Output of a DFT surrogate for possibly hypothetical materials (not calculations)

Task: estimate the ML-r2SCAN+rVV10 shifted to the HSE06 gap result for HgBi3As3S13 in I4.
Answer: predicted absorption threshold measured from the band-gap energy 0.186 eV

Task: estimate the ML-r2SCAN+rVV10 shifted to the HSE06 gap result for monoclinic Hg2TeBrCl in C2/m, monoclinic.
Answer: predicted absorption threshold measured from the band-gap energy 0.273 eV

Task: estimate the ML-r2SCAN+rVV10 shifted to the HSE06 gap result for orthorhombic CsEr2Ag3Te5 (cesium erbium silver telluride) in Cmcm, orthorhombic (remark: 4f levels left out).
Answer: predicted absorption threshold measured from the band-gap energy 0.458 eV

Task: estimate the ML-r2SCAN+rVV10 shifted to the HSE06 gap result for orthorhombic AgHgSeBr in Pmma, orthorhombic.
Answer: predicted absorption threshold measured from the band-gap energy 0.291 eV

Task: estimate the ML-r2SCAN shifted to the HSE06 gap result for Ba2Cu3Re2Pd3F31 in P1.
Answer: predicted absorption threshold measured from the band-gap energy 0.018 eV

Task: estimate the ML-r2SCAN+rVV10 shifted to the HSE06 gap result for orthorhombic AtCl in Cmcm, orthorhombic.
Answer: predicted absorption threshold measured from the band-gap energy 0.383 eV

Task: estimate the ML-r2SCAN shifted to the HSE06 gap result for triclinic Ni11P6O26 in P-1, triclinic.
Answer: predicted absorption threshold measured from the band-gap energy 0.112 eV

Q: What does ML-r2SCAN+U shifted to the HSE06 gap give for Mg2Mn3O8 in P63mc?
A: The predicted absorption threshold measured from the band-gap energy is 0.196 eV.

Q: What does ML-r2SCAN shifted to the HSE06 gap give for hexagonal Na2MoPdSe4 (sodium molybdenum palladium selenide) in P-6m2, hexagonal?
A: The predicted absorption threshold measured from the band-gap energy is 0.319 eV.

Q: What does ML-r2SCAN+U+rVV10 shifted to the HSE06 gap give for monoclinic Rb2CoCl4 (rubidium cobalt chloride) in P2_1/m, monoclinic?
A: The predicted absorption threshold measured from the band-gap energy is 0.059 eV.

Q: What does ML-r2SCAN shifted to the HSE06 gap+SOC give for orthorhombic NaCrBiF6 (sodium chromium bismuth fluoride) in Pnnm, orthorhombic?
A: The predicted absorption threshold measured from the band-gap energy is 0.211 eV.

Task: estimate the ML-r2SCAN+rVV10 shifted to the HSE06 gap result for Tl13H18Cl2O3Sn in P-1.
Answer: predicted absorption threshold measured from the band-gap energy 0.248 eV

Task: estimate the ML-r2SCAN+rVV10 shifted to the HSE06 gap result for triclinic C15H14Cl2N2O2 in P-1, triclinic.
Answer: predicted absorption threshold measured from the band-gap energy 0.054 eV

Task: estimate the ML-r2SCAN shifted to the HSE06 gap+SOC result for orthorhombic MgZnAg2ICl5 in Pnc2, orthorhombic.
Answer: predicted absorption threshold measured from the band-gap energy 0.348 eV

Q: What does ML-r2SCAN+rVV10 shifted to the HSE06 gap give for orthorhombic B2Cl4 in Pbca, orthorhombic?
A: The predicted absorption threshold measured from the band-gap energy is 0.090 eV.

Q: What does ML-r2SCAN shifted to the HSE06 gap+SOC give for triclinic Al4V2O11 (aluminum vanadium oxide) in P-1, triclinic?
A: The predicted absorption threshold measured from the band-gap energy is 0.079 eV.